Approximate values from a learned model for known or invented materials (not calculations).

- Zn5Au2La (0 0 1) (space group Immm, orthorhombic): ML-DFT-r2SCAN surface energy 1.0 J/m2
- Bi8Ge3S4 (2 0 -1) (space group C2/m, monoclinic): ML-DFT-r2SCAN surface energy 0.2 J/m2
- NiFeSb6 (1 3 1) (space group C2/m, monoclinic): ML-DFT-PBEsol surface energy 0.9 J/m2
- SnYPSe (space group R3m), (11-20) surface: ML-DFT-r2SCAN surface energy 0.7 J/m2
- KB3H8 (0 1 0) (space group Pmmn, orthorhombic): ML-r2SCAN+rVV10 surface energy 0.1 J/m2
- MgAl2Te4 (space group Pm), (111) surface: ML-DFT-r2SCAN surface energy 0.3 J/m2
- Zr3MoAl8 (space group R3m), (01-15) surface: ML-DFT-r2SCAN surface energy 1.7 J/m2
- Sn6Ag3As (10-14) (space group R3m, rhombohedral): ML-DFT-r2SCAN surface energy 0.5 J/m2